A fitted model's guesses for possibly hypothetical materials (not first-principles results):

Calculations on the ZnMgSe (93.75% Zn)/Al₀.₆₈₇₅Ga₀.₃₁₂₅As₀.₆₈₇₅P₀.₃₁₂₅ interface, pseudomorphic on Al₀.₉₃₇₅Ga₀.₀₆₂₅P(110) with ML-HSE06 + SOC (remark: this method failed a lab check) yield a valence band offset (Zn₀.₉₃₇₅Mg₀.₀₆₂₅Se relative to Al₀.₆₈₇₅Ga₀.₃₁₂₅As₀.₆₈₇₅P₀.₃₁₂₅) of -0.52 eV.
With ML-r2SCAN+rVV10, we obtain for RuAl(110) on TiSi(110) (FeB structure) (remark: this method failed a lab check) a work of separation of 3.66 J/m^2.
With ML-r2SCAN, we obtain for Gd5Si3 on 3C-SiC(110) an energy per unit interface area of 1.80 J/m^2.
Calculations on Be in Rh at 900 K with ML-r2SCAN yield a ΔG_seg (bulk → GB) of -0.58 eV.